Provenance: each value below was estimated by a machine-learned model emulating the named method, and none was calculated or measured. Some random noise has been added.

For the Sb (0001)/fluorite-structured CaF2 (111) interface with chlorine at a coverage of 1.29 ML (remark: not checked against measurements), the estimated r2SCAN work of adhesion (energy per area to part the interface into relaxed surfaces, leaving the impurity where the energy is lower) is 0.1 J/m2.
Note on Al3Sc (111) in contact with Zr-ended aluminium diboride-structured ZrB2 (0001) across an interface containing hydrogen at a coverage of 0.88 ML (remark: this method has passed no lab check, and failed one on pairs that react): work of separation (relaxed separated slabs minus the joined interface, per unit area, with the impurity on its preferred side) with estimated r2SCAN+rVV10 is 1.51 J/m2.
In the estimated r2SCAN+rVV10 description of an interface holding 10.7 atoms of nitrogen per square nanometre between Nb (110) and lithium niobate-structured LiTaO3 (10-10) (remark: this method failed a lab check: a work of adhesion's change between two substrates), the interfacial work of separation (both surfaces relaxed, impurity retained by the one that binds it more strongly) is 1.8 J/m2.
Estimated r2SCAN+rVV10 | a film of Ca (111) on aluminium diboride-structured ScB2 (10-11) with 1.3e15 phosphorus atoms per square centimetre at the interface (remark: this method has passed no lab check, and failed one on pairs that react) | relaxed work of separation | about 1.59 J/m2
The relaxed work of separation (impurity left on the energetically preferred surface) for the Ag (001)-on-cubic perovskite-structured SrMoO3 (110) interface carrying an amount of boron equivalent to 0.44 ML (remark: this method has passed no lab check, and failed one on pairs that react), according to estimated r2SCAN+rVV10, is 1.33 J/m2.
Result for Pd (111) on A-type sesquioxide-structured La2O3 (0001) with aluminum at a coverage of 0.11 ML trapped beneath the film (remark: this method failed a lab check: a work of adhesion's change between two substrates), estimated r2SCAN+rVV10 level, relaxed film-substrate work of separation: 1.4 J/m2.
At the estimated r2SCAN+rVV10 level, the film-substrate work of separation (including relaxation, with the impurity remaining on the surface where it is more stable) for B-type pentoxide-structured Ta2O5 (111) coated with In (101), with sulfur at 9.0 atoms per nm² at the boundary (remark: this method failed a lab check: a work of adhesion's change between two substrates) is about 0.3 J/m2.
Note on an overlayer of Sb (0001) on V-ended cubic perovskite-structured SrVO3 (001) with a sheet density of 4.9e14 oxygen atoms per cm² at the buried interface (remark: not checked against measurements): relaxed work of adhesion with estimated r2SCAN is 0.3 J/m2.
The entry for the interface between Rh (111) and lithium niobate-structured LiNbO3 (11-20) containing 1/4 ML of sulfur (remark: not checked against measurements) records the estimated r2SCAN relaxed work of adhesion as 0.2 J/m2.
